Surrogate-model predictions

Task: estimate the surrogate HSE06 result for the As_O-F_i pair in monoclinic HfO2.
Answer: binding energy (positive if they attract) (As_O(+1) + F_i(-1) → As_O–F_i(0)) 1.64 eV